Q: What does ML-PBEsol give for CaP2 in P21/c?
A: The estimated bandgap is 0.65 eV.